Machine-learning estimates, not calculations

## Cu(001) on BaO-ended BaZrO3(001) (cubic perovskite structure)
ML-estimated r²SCAN+rVV10 results
remark: this method failed a lab check: a work of adhesion's change between two substrates
work of separation: 0.81 J/m²

## hexagonal TaB2(10-11) on a hexagonal Y5Ge3(10-10) substrate
ML-estimated r²SCAN+rVV10 results
work of separation: 3.07 J/m²

## rhombohedral Bi2Te3(0001) on a monoclinic Ba2Bi2O5(10-1) substrate
ML-estimated r²SCAN+rVV10 results
work of separation: 0.28 J/m²

## Ag(111)/C54-type TiSi2(010) stack
ML-estimated r²SCAN+rVV10 results
remark: this method has passed no lab check, and failed one on pairs that react
work of separation: 2.13 J/m²